ML estimates for materials that may not exist (not simulated directly):

When a (0 1 1)-oriented surface of triclinic Zr2Na5F13 in P-1, #2 is calculated with an ML model of the study of adsorption in HSE06 (starting from r2SCAN+rVV10's structures), the adsorption energy of O by HSE06 is 3.5 eV.